Neural-network predictions for real and hypothetical materials (not calculations).

With ML-r2SCAN+rVV10 with HSE06 band edges, we obtain for a TiN(100) [Fm-3m]/CdCN2(01-12) [R-3m] Schottky contact (remark: this method failed a lab check) a Schottky barrier to the conduction band of 1.14 eV.

With ML-r2SCAN+rVV10 with HSE06 band edges, we obtain for a NiAs(10-11) [P63/mmc]/YAlO3(110) [Pnma] Schottky contact (remark: this method failed a lab check) a Schottky barrier to the conduction band of 3.48 eV.

With ML-r2SCAN+rVV10 with HSE06 band edges, we obtain for a Ni3Sn4(001) [C2/m]/Bi2OS2(001) [P4/nmm] Schottky contact (remark: this method failed a lab check) a Schottky barrier to the conduction band of -0.32 eV.

With ML-r2SCAN+rVV10 with HSE06 band edges, we obtain for an YGe3(001) [Cmcm]/ZnSb2O6(101) [P42/mnm] Schottky contact (remark: this method failed a lab check) a Schottky barrier to the conduction band of -0.39 eV.

Calculations on a BaPd(010) [Cmcm]/CuGaSe2(110) [I-42d] Schottky contact with ML-r2SCAN+rVV10 with HSE06 band edges (remark: this method failed a lab check) yield a Schottky barrier to the conduction band of 0.33 eV.

With ML-r2SCAN+rVV10 with HSE06 band edges, we obtain for a MoTe2(001) [P21/m]/SrSb2O6(10-11) [P-31m] Schottky contact (remark: this method failed a lab check) a Schottky barrier to the conduction band of 1.35 eV.

Calculations on a NiAs(10-10) [P63/mmc]/BaSiN2(010) [Cmce] Schottky contact with ML-r2SCAN+rVV10 with HSE06 band edges (remark: this method failed a lab check) yield a Schottky barrier to the conduction band of 3.73 eV.

With ML-r2SCAN+rVV10 with HSE06 band edges, we obtain for a TiSb2(110) [I4/mcm]/ZnSiN2(010) [Pna21] Schottky contact (remark: this method failed a lab check) a Schottky barrier to the conduction band of 2.12 eV.

Calculations on P21212 Pd7Se4(010) on R3m GeTe(11-20) with ML-r2SCAN+rVV10 with HSE06 band edges (remark: this method failed a lab check) yield a Schottky barrier to the conduction band of 0.69 eV.

With ML-r2SCAN+rVV10 with HSE06 band edges, we obtain for a Fe3Si(111) [Fm-3m]/TiO2(001) [P42/nmc] Schottky contact (remark: this method failed a lab check) a Schottky barrier to the conduction band of 0.54 eV.

Calculations on a MoP2(010) [Cmc21]/MgGeAs2(001) [I-42d] Schottky contact, fit 2 with ML-r2SCAN+rVV10 with HSE06 band edges (remark: this method failed a lab check) yield a Schottky barrier to the conduction band of 0.95 eV.

With ML-r2SCAN+rVV10 with HSE06 band edges, we obtain for Fm-3m Al(111) on Pnma Sr2Si(100) (remark: this method failed a lab check) a Schottky barrier to the conduction band of 0.40 eV.

With ML-r2SCAN+rVV10 with HSE06 band edges, we obtain for Fm-3m TiN(100) on C2/m BaBiO3(20-1) (remark: this method failed a lab check) a Schottky barrier to the conduction band of -0.16 eV.

With ML-r2SCAN+rVV10 with HSE06 band edges, we obtain for a TbZn(100) [Pm-3m]/InP(110) [F-43m] Schottky contact (remark: this method failed a lab check; 4f levels left out) a Schottky barrier to the conduction band of 0.30 eV.

With ML-r2SCAN+rVV10 with HSE06 band edges, we obtain for P4/mmm TiAl(110) on F-43m GaSb(100) (remark: this method failed a lab check) a Schottky barrier to the conduction band of 0.63 eV.

With ML-r2SCAN+rVV10 with HSE06 band edges, we obtain for P6/mmm CoSn(10-10) on Fm-3m KF(100) (remark: this method failed a lab check) a Schottky barrier to the conduction band of 2.88 eV.

Calculations on a Ta3B2(100) [P4/mbm]/MgO2H2(0001) [P-3m1] Schottky contact, fit 2 with ML-r2SCAN+rVV10 with HSE06 band edges (remark: this method failed a lab check) yield a Schottky barrier to the conduction band of 1.50 eV.

Calculations on a LuRh2(110) [Fd-3m]/SiO2(100) [I-42d] Schottky contact, fit 2 with ML-r2SCAN+rVV10 with HSE06 band edges (remark: this method failed a lab check) yield a Schottky barrier to the conduction band of 2.70 eV.

Calculations on a Co2B(101) [I4/mcm]/V2O5(001) [P21/m] Schottky contact with ML-r2SCAN+rVV10 with HSE06 band edges (remark: this method failed a lab check) yield a Schottky barrier to the conduction band of 0.34 eV.

Calculations on a TaSe3(10-2) [P21/m]/PbF2(111) [Fm-3m] Schottky contact with ML-r2SCAN+rVV10 with HSE06 band edges (remark: this method failed a lab check) yield a Schottky barrier to the conduction band of 2.99 eV.

Calculations on P4/mmm CuAu(101) on P4/nmm Ba2OTe(001) with ML-r2SCAN+rVV10 with HSE06 band edges (remark: this method failed a lab check) yield a Schottky barrier to the conduction band of 0.67 eV.

With ML-r2SCAN+rVV10 with HSE06 band edges, we obtain for a ScRh3(111) [Pm-3m]/MoS2(0001) [P63/mmc] Schottky contact (remark: this method failed a lab check) a Schottky barrier to the conduction band of 0.53 eV.

Calculations on a VRh3(100) [Pm-3m]/MgO(100) [Fm-3m] Schottky contact, fit 2 with ML-r2SCAN+rVV10 with HSE06 band edges (remark: this method failed a lab check) yield a Schottky barrier to the conduction band of 2.79 eV.

Calculations on a MoO2(100) [P42/mnm]/CaF2(110) [Fm-3m] Schottky contact with ML-r2SCAN+rVV10 with HSE06 band edges (remark: this method failed a lab check) yield a Schottky barrier to the conduction band of 5.18 eV.

With ML-r2SCAN+rVV10 with HSE06 band edges, we obtain for P-3m1 Zr5Te6(10-10) on P63/mmc YSF(0001) (remark: this method failed a lab check) a Schottky barrier to the conduction band of 0.33 eV.

With ML-r2SCAN+rVV10 with HSE06 band edges, we obtain for a LaRh(001) [Cmcm]/AgAlS2(101) [I-42d] Schottky contact (remark: this method failed a lab check) a Schottky barrier to the conduction band of 1.01 eV.

Calculations on a CrSb(10-10) [P63/mmc]/KDyS2(10-14) [R-3m] Schottky contact with ML-r2SCAN+rVV10 with HSE06 band edges (remark: this method failed a lab check; 4f levels left out) yield a Schottky barrier to the conduction band of 1.29 eV.

Calculations on an YSi2(10-11) [P6/mmm]/MgB7(001) [Imma] Schottky contact with ML-r2SCAN+rVV10 with HSE06 band edges (remark: this method failed a lab check) yield a Schottky barrier to the conduction band of 0.73 eV.

Calculations on a FeNi3(100) [Pm-3m]/CuPN2(101) [I-42d] Schottky contact with ML-r2SCAN+rVV10 with HSE06 band edges (remark: this method failed a lab check) yield a Schottky barrier to the conduction band of 2.02 eV.

With ML-r2SCAN+rVV10 with HSE06 band edges, we obtain for a NbRh3(100) [Pm-3m]/BaMg2As2(10-11) [P-3m1] Schottky contact (remark: this method failed a lab check) a Schottky barrier to the conduction band of 0.23 eV.

Calculations on a CoGe2(110) [Cmce]/MgO2H2(0001) [P-3m1] Schottky contact, fit 2 with ML-r2SCAN+rVV10 with HSE06 band edges (remark: this method failed a lab check) yield a Schottky barrier to the conduction band of 4.52 eV.

With ML-r2SCAN+rVV10 with HSE06 band edges, we obtain for a Co2FeAl(111) [Fm-3m]/Sc2O3(110) [Ia-3] Schottky contact (remark: this method failed a lab check) a Schottky barrier to the conduction band of 1.72 eV.